Estimates for ideal, clean interfaces

Formula; Method; Remark; Work of separation [J/m²]
RbLuSe2(10-14) on top of Na2PtO2(001); ML-predicted r²SCAN+rVV10; -; 0.9
I41md TaAs(001) on Pm-3m PbTiO3(100); ML-predicted r²SCAN+rVV10; this method failed a lab check: work of separation; 2.1
I-42d ZnSiAs2(110) on I-42m Cu2HgGeS4(110); ML-predicted r²SCAN+rVV10; -; 0.9
NaYS2(0001) on top of PbTi3O7(101); ML-predicted r²SCAN+rVV10; -; 0.7
I41md NbP(101) on I-4 Ti3Ge(101); ML-predicted r²SCAN+rVV10; -; 3.9
Sr2SnS4(010) on top of AlInP2(100) [zincblende (110)]; ML-predicted r²SCAN+rVV10; -; 0.8
MnF2(110) on top of SiC(110) (F-43m); ML-predicted r²SCAN+rVV10; -; 2
Pm-3m Ni3Si(111) on P4/nmm LiOH(001); ML-predicted r²SCAN+rVV10; this method failed a lab check: work of separation; 0.4
Pt3Sn(111)/β-gallia-structured Ga2O3(100); ML-predicted r²SCAN+rVV10; this method failed a lab check: a work of adhesion's change between two substrates; 0.7
P63/mmc Ti2AlC(0001) on Pnma SrCO3(001); ML-predicted r²SCAN+rVV10; this method failed a lab check: work of separation; 1
Pmmn Ag3Sn(001) on I41/amd YSi2(101); ML-predicted r²SCAN+rVV10; -; 1.8
CoAl(110)/IrSi(011); ML-predicted r²SCAN+rVV10; this method has passed no lab check, and failed one on pairs that react; 3.4
CaSO4(001) on top of Sb2TeSe2(0001); ML-predicted r²SCAN+rVV10; -; 0.2
Ti(0001) on top of LaPt2(110); ML-predicted r²SCAN+rVV10; -; 4
Nb3S4(10-10) on top of ZrTe2(0001); ML-predicted r²SCAN+rVV10; -; 1
Cu(001)/Nb2O5(100); ML-predicted r²SCAN+rVV10; this method failed a lab check: a work of adhesion's change between two substrates; 1.1
R-3m BaGeF6(01-12) on P-3m1 MgBe2N2(10-11); ML-predicted r²SCAN+rVV10; -; 0.8
Cmcm ZrGe2(010) on Fd-3m LiGa(111); ML-predicted r²SCAN+rVV10; -; 1.4
Im-3m W(110) on P-3m1 ZrS2(0001); ML-predicted r²SCAN+rVV10; this method failed a lab check: work of separation; 1.8
FeNi3(100) on top of cubic ZrO2(110); ML-predicted r²SCAN+rVV10; this method failed a lab check: work of separation; 1.8
NbRu(111) on top of tetragonal PbTiO3(100); ML-predicted r²SCAN+rVV10; this method failed a lab check: work of separation; 2.9
Fm-3m Pd(100) on Fm-3m SrO(100); ML-predicted r²SCAN+rVV10; this method failed a lab check: work of separation; 1.1
V2C(111) on top of Hf2S(10-12); ML-predicted r²SCAN+rVV10; -; 4
Ir2Si(100) on top of Ir(100); ML-predicted r²SCAN+rVV10; -; 5.2